W6GaGe2 in Immm by ML-r2SCAN -> stiffness matrix element C11 411 GPa
Rb7InTe4 in R-3m by ML-r²SCAN+rVV10 shifted to the HSE06 gap -> α_dir(589 nm) 0.0 per μm
HfAu3Ru8 in P3m1 by ML-r2SCAN -> Poisson's ratio 0.348
Mg2CuIn2 in Ibam by ML-r2SCAN -> B/G 3.04